Values estimated by a neural network (not simulated directly).

Q: What does ML-r2SCAN+rVV10 with HSE06 band edges give for trigonal Ag<sub>2</sub>F(10-10) on top of hexagonal MoTe<sub>2</sub>(0001), fit 2 (remark: this method failed a lab check)?
A: The electron barrier height is 0.40 eV.

Task: estimate the ML-DD-r2SCANH with spin-orbit coupling result for AgCuCdSnS<sub>4</sub> (No. 2).
Answer: estimated bandgap 1.22 eV

Q: What does an ML model of a learned potential give for Ge<sub>0.34</sub>S<sub>0.29</sub>As<sub>0.27</sub>Sb<sub>0.1</sub> glass?
A: The volumetric mass density is 4.29 g/cm³.

Task: estimate the ML-r2SCAN+rVV10 with HSE06 band edges result for Pt3Sn(111) on AlF3(10−10) (rhombohedral trifluoride structure).
Answer: electron barrier height 2.71 eV

Q: What does ML-r2SCAN meta-GGA give for Ti<sub>4</sub>PdZn<sub>3</sub> (No. 123)?
A: The ω<sub>p</sub> is 3.33 eV.

Task: estimate the ML-r2SCAN+U+rVV10 result for the (010) surface of Rb4Si4Ni8AsP3O28 (Pmmn).
Answer: E<sub>surf</sub> 0.54 J/m²

Task: estimate the ML-r2SCAN+rVV10 result for Ba<sub>2</sub>SiS<sub>4</sub> (No. 62).
Answer: heat of formation -1.91 eV/atom

Q: What does ML-HSE06 hybrid DFT give for BaVSeS<sub>2</sub> (No. 38)?
A: The estimated bandgap is 0.13 eV.

Q: What does ML-r2SCAN with HSE06 band edges give for a Si<sub>i</sub> center in BaSi<sub>2</sub>S<sub>5</sub> (No. 121) (remark: further charges may be stable)?
A: The (+/0) charge transition level above the VBM is 2.01 eV.

Q: What does ML-r2SCAN+rVV10 give for Na(110) on MoC(10−10) (tungsten carbide structure) (remark: this method failed a lab check)?
A: The interfacial cleavage energy is 1.64 J/m².

Q: What does ML-r2SCAN meta-GGA give for Pt7CaSn2 (I4/mmm)?
A: The heat of formation is -0.52 eV/atom.

Q: What does ML-r2SCAN meta-GGA give for amorphous Si68H20N12 at 2.288 g/cm³ (remark: a learned potential made the glass)?
A: The ε(0) is 13.7.